Machine-learning estimates, not calculations

Within ML-HSE06, the Ti-on-Al substitution and Mn at a site normally held by Al side by side in wurtzite AlN (remark: shallow levels aren't counted) is found to have a ε(0/-1) above the valence band maximum of 4.03 eV.
Within estimated HSE06, the Al-on-Si substitution as a nearest neighbour of a single S atom replacing N in Si2N2O in Cmc21 (remark: shallow levels aren't counted) is found to have a thermodynamic 0/-2 level above the valence band of 5.72 eV.
Substitutional Mg on the Zr site immediately neighbouring one Ge atom in place of a host Zr atom in zircon, ZrSiO4 was studied in ML-estimated HSE06 (remark: shallow levels aren't counted), where its transition level above valence band (-1/-2) equals 1.19 eV.
A complex of the Sb_Si substitutional defect and the Zn_Si substitutional defect at nearest-neighbour separation in silicon was studied in estimated HSE06 (remark: shallow levels aren't counted), where its 0/-1 level, VBM-referenced equals 0.29 eV.
Within estimated HSE06, a single B atom replacing Ga next to an extra F atom between lattice sites in zinc-blende GaAs (remark: shallow levels aren't counted) is found to have a E(+1/-1) − E_VBM of 0.31 eV.
Within ML-HSE06, a single O atom replacing C next to one In atom in place of a host C atom in diamond (remark: shallow levels aren't counted) is found to have a thermodynamic -1/-2 level above the valence band of 4.83 eV.
Within estimated HSE06, the Cl interstitial and the Re_Al substitutional defect side by side in α-Al2O3 (remark: shallow levels aren't counted) is found to have a transition level above valence band (+2/+1) of 2.66 eV.
Within ML-predicted HSE06, Ge on Si's site next to Zr on Si's site in β-Si3N4 (remark: shallow levels aren't counted) is found to have a transition level above valence band (0/-2) of 4.39 eV.
Na at a Si site beside Hf replacing a Si atom in α-quartz SiO2 was studied in ML-estimated HSE06 (remark: shallow levels aren't counted), where its (-1/-2) level measured from the valence band maximum equals 3.97 eV.
A H interstitial beside a Cr interstitial in polar orthorhombic HfO2 in Pca21 was studied in ML-estimated HSE06 (remark: shallow levels aren't counted), where its (+1/0) level measured from the valence band maximum equals 3.81 eV.
Within ML-estimated HSE06, the first-neighbour pair formed by the Hf_Sn substitutional defect and a vacant Sn site in rutile SnO2 in P42/mnm (remark: shallow levels aren't counted) is found to have a -3/-4 thermodynamic level (from VBM) of 2.59 eV.
Within surrogate hybrid DFT (HSE06), F on O's site next to interstitial vanadium (V, which isn't a vacancy) in bixbyite In2O3 in Ia-3 (remark: shallow levels aren't counted) is found to have a transition level above valence band (+4/+3) of 1.64 eV.